Calculated results with some random noise added

approximate HSE06 gives a pair made of Li in an interstitial position and a Hf-site vacancy (Li_i–V_Hf) in monoclinic HfO2 (remark: the atom fills the vacancy; v_Hf(-4) may not be converged) a binding energy of the complex (positive = bound) for (V_Hf-Li_i)^-3 formed from V_Hf^-4 + Li_i^+1 of 3.48 eV.